Learned estimates of DFT results for known or invented materials:

CaPd2Rh3 (P6/mmm) / ML-DFT (r2SCAN) / volume-normalized absorption cross section of a small nanosphere in water (700–1350 nm) 3.30 μm²/μm³
In6MgRh5 (Immm) / ML-DFT (r2SCAN) / volume-normalized absorption cross section of a small nanosphere in water (700–1350 nm) 6.69 μm²/μm³
Ta2NbRh (P4_2/mmc) / ML-DFT (r2SCAN) / volume-normalized absorption cross section of a small nanosphere in water (700–1350 nm) 2.90 μm²/μm³
ScTa (Pm-3m) / ML-DFT (r2SCAN) / volume-normalized absorption cross section of a small nanosphere in water (700–1350 nm) 4.89 μm²/μm³
BaSmYNi3Ge4 (I-4m2) / ML-DFT (r2SCAN) / volume-normalized absorption cross section of a small nanosphere in water (700–1350 nm) 7.78 μm²/μm³
V4ZrHf (C2/m) / ML-DFT (r2SCAN) / volume-normalized absorption cross section of a small nanosphere in water (700–1350 nm) 4.26 μm²/μm³
RhAlBi4 (P4/mmm) / ML-r2SCAN+rVV10 / volume-normalized absorption cross section of a small nanosphere in water (700–1350 nm) 3.97 μm²/μm³
SrCaMgZnIn2 (P1) / ML-DFT (r2SCAN) / volume-normalized absorption cross section of a small nanosphere in water (700–1350 nm) 4.99 μm²/μm³